Neither calculated nor measured, every value below is a machine-learned model's estimate of what the named method would find. Some random noise has been added.

In this work, the interfacial work of separation (both surfaces relaxed, impurity retained by the one that binds it more strongly) for Ta2C(01-12) covered first with 12.1 atoms/nm² of F and then with Zn(0001) (remark: not checked against measurements) at the ML-estimated DFT-r2SCAN level is about 0.1 J/m2.
The ML-estimated DFT-HSE06 E_bind (energy cost of separating the pair) for neutral pair from neutral constituents for a defect pair of a tungsten interstitial defect and a monovacancy (W_{i}–V_{Ge}) in α-Ge is 2.99 eV.
Based on ML-estimated DFT-HSE06, the interstitial binding energy (relative to the existing neutral cluster and a distant neutral interstitial, positive if bound) for an interstitial S atom held at the Ga4V complex in α-germanium is estimated at 5.6 eV.
The ML-estimated DFT-r2SCAN prediction for the segregation energy (dopant energy at the best interface site minus that inside the semiconductor) of the Lu0.8Ti0.2O1.6/Si(100) heterointerface hosting Ga on a host lattice site (remark: an idealized interface; a learned potential made the glass) is 0.2 eV.
The entry for a defect pair of antimony on the zinc site and antimony on the oxygen site in B4 zinc oxide records the ML-estimated DFT-HSE06 association energy (neutral defects, positive = bound) as 1.5 eV.
We report the ML-estimated DFT-HSE06 binding energy (positive = bound) for neutral defects for a vacancy of C next to In on Si's site in 4H-SiC (P63mc) as 4.08 eV.
Based on ML-estimated DFT-HSE06, the neutral-interstitial binding energy for one Ni atom in an interstitial position bound to the Se3V complex in diamond-cubic Ge (Fd-3m) is estimated at 1.7 eV.
ML-estimated DFT-r2SCAN work of separation for the Sn(100)-on-NbC(001) interface carrying an amount of C equivalent to 0.58 ML (remark: not checked against measurements): about 1.11 J/m2.
